# Approximate values from a learned model (not calculations)

ML-DFT (r2SCAN) gives amorphous S60Si24Hf8In8 oxide (remark: a learned potential made the glass) a dielectric constant κ (static) of 5.91. ML-DFT (r2SCAN) predicts that amorphous Si56Mg28Ti10B6 oxide (remark: a learned potential made the glass) has a dielectric constant κ (static) of 6.51.